Estimates, from a fitted model

The ML-estimated static dielectric constant of P-1 Al₂Ba₂O₅ is usually quoted as 12.6.